# Learned estimates of DFT results for possibly hypothetical materials (not simulated directly)

AlB3O6 (P63/m)
functional: ML-DFT (r2SCAN)
static dielectric constant κ: 4.47

Na2Ge2S5 (Cmcm)
functional: ML-r2SCAN and r2SCAN+rVV10
static dielectric constant κ: 8.6

LaSiNbO6 (C2)
functional: ML-DFT (r2SCAN)
static dielectric constant κ: 18.1

Ba2SbO2SI (P21/m)
functional: ML-r2SCAN and r2SCAN+rVV10
static dielectric constant κ: 11.2

Rb2ZnCdF6 (R3)
functional: ML-DFT (r2SCAN)
static dielectric constant κ: 8.1

magnesium chromium molybdenum nitride (Mg9CrMo2N12) (Pmn21)
functional: ML-DFT (r2SCAN)
static dielectric constant κ: 10.1

Li4Ba3Ge2N6 (C2/m)
functional: ML-DFT (r2SCAN)
static dielectric constant κ: 23.7

BiMoS4F (P2221)
functional: ML-DFT (r2SCAN)
static dielectric constant κ: 22.1

calcium aluminum nitride (Ca2AlN3) (P-1)
functional: ML-DFT (r2SCAN)
static dielectric constant κ: 15.0

erbium dititanate (Fd-3m)
functional: ML-r2SCAN and r2SCAN+rVV10
static dielectric constant κ: 150

Na4Mn3Fe(BO3)4 (P1)
functional: ML-r2SCAN+U, with HSE06's ε∞
static dielectric constant κ: 8.1

lithium borocarbide (P63/mmc)
functional: ML-DFT (r2SCAN)
static dielectric constant κ: 15.0

SrLaBaTaO6 (Pc)
functional: ML-DFT (r2SCAN)
static dielectric constant κ: 31.0

Au2TeO6 (P21/c)
functional: ML-r2SCAN+D4
static dielectric constant κ: 9.2

SiV2O6 (P21)
functional: ML-r2SCAN+U, with HSE06's ε∞
static dielectric constant κ: 27.1

tantalum molybdenum oxide (TaMoO4) (Cmmm)
functional: ML-r2SCAN+U and HSE06
static dielectric constant κ: 31.5

KIn3Cl6 (P21/c)
functional: ML-PBEsol+U
static dielectric constant κ: 16.4

hafnium nickel antimonide (Hf3Ni4Sb4) (I-42m)
functional: ML-r2SCANh
static dielectric constant κ: 19.5

CsBa2SnTe4Cl (I4/mcm)
functional: ML-r2SCAN and r2SCAN+rVV10
static dielectric constant κ: 11.2

CsC2SbH6Se2 (C2/c)
functional: ML-DFT (r2SCAN)
static dielectric constant κ: 6.13

rubidium lead chloride (RbPb2Cl5) (I4/mcm)
functional: ML-r2SCAN and r2SCAN+rVV10
static dielectric constant κ: 25.4

Au2O3 (Pna21)
functional: ML-DFT (r2SCAN)
static dielectric constant κ: 9.2

Li2PtTe3 (Cc)
functional: ML-r2SCAN and r2SCAN+rVV10
static dielectric constant κ: 22.9

barium gold tin selenide (BaAu2SnSe4) (I222)
functional: ML-r2SCAN and r2SCAN+rVV10
static dielectric constant κ: 13.1

strontium diiodide (P-3m1)
functional: ML-r2SCAN+U+rVV10 and HSE06
static dielectric constant κ: 5.71

BaNb2(VO4)3 (P-1)
functional: ML-r2SCAN+U and HSE06
static dielectric constant κ: 24.8

SrNb2CdPbO9 (C222)
functional: ML-r2SCAN+U, with PBEsol+U's ε∞
static dielectric constant κ: 44.6

caesium manganese bromide (P63/mmc)
functional: ML-r2SCAN+U+rVV10 and HSE06
static dielectric constant κ: 7.8

BaSc2S4 (Pnma)
functional: ML-DFT (r2SCAN)
static dielectric constant κ: 16.9

HGdZnSe3 (Cmcm)
functional: ML-r2SCAN+rVV10 and HSE06
static dielectric constant κ: 11.6

yttrium zirconium niobium oxide (YZrNbO6) (P-1)
functional: ML-DFT (r2SCAN)
static dielectric constant κ: 19.9

gallium orthovanadate (C2/m)
functional: ML-r2SCANh
static dielectric constant κ: 24.0